Estimates from a network trained on simulations for real and hypothetical materials (not calculations):

rhombohedral PdAuSe2 [R-3m, no. 166]
functional: ML-DFT-r2SCAN
remark: without LO-TO splitting
highest zone-center phonon frequency: 260 cm⁻¹